Machine-learning estimates, not calculations

- Be(0001) on Si3N4(10−10) (β-silicon nitride structure): surrogate r2SCAN+rVV10 (remark: this method failed its lab check) work of separation W_sep 2.1 J m⁻²
- fcc Co(111) on a PaAs(100) substrate: surrogate r2SCAN+rVV10 work of separation W_sep 3.6 J m⁻²
- P63mc BeO(0001)A on F-43m CdTe(111)A: surrogate r2SCAN+rVV10 work of separation W_sep 0.5 J m⁻²
- I41/amd MoB(001) on P63/mmc Ti2GaN(10-11): surrogate r2SCAN+rVV10 work of separation W_sep 3.4 J m⁻²
- PdTe(0001) on a TbMg(110) substrate: surrogate r2SCAN+rVV10 work of separation W_sep 2.7 J m⁻²
- Zr3GeO8(001) on an AlF3(01-12) substrate: surrogate r2SCAN+rVV10 work of separation W_sep 1.4 J m⁻²
- Rh(100) on a MgPd(110) substrate: surrogate r2SCAN+rVV10 work of separation W_sep 3.9 J m⁻²
- Pnma YCuS2(001) on P-3m1 AgScSe2(0001): surrogate r2SCAN+rVV10 work of separation W_sep 0.8 J m⁻²
- Mo2N(100) on a Nb(110) substrate: surrogate r2SCAN+rVV10 work of separation W_sep 4.4 J m⁻²
- Ta4N5(100) on a TaRu(110) substrate: surrogate r2SCAN+rVV10 work of separation W_sep 3.9 J m⁻²
- CrB-structured YSi(010)–Li(110) interface: surrogate r2SCAN+rVV10 (remark: this method has passed no lab check, and failed one on pairs that react) work of separation W_sep 1.2 J m⁻²
- P6222 NbSi2(0001) on Pnma PtSi(101): surrogate r2SCAN+rVV10 work of separation W_sep 3.4 J m⁻²